Estimates from a network trained on simulations for materials that may not exist

ML-DFT-HSE06 gives KY10C4Cl18 (P-1, No. 2) an estimated energy gap of 0.69 eV.